Estimated by a model fitted to DFT

B4 zinc oxide, F<sub>O</sub>-Te<sub>O</sub> complex; ML-HSE06 hybrid DFT; binding energy of the complex (neutral pair from neutral constituents, > 0 is attractive) 0.19 eV
β-gallium oxide in C2/m, C<sub>Ga</sub>-Cu<sub>Ga</sub> complex; surrogate HSE06 hybrid DFT; binding energy of the complex (C<sub>Ga</sub> (q = +1) + Cu<sub>Ga</sub> (q = -2) -> (C<sub>Ga</sub>–Cu<sub>Ga</sub>) (q = -1), > 0 is attractive) 1.36 eV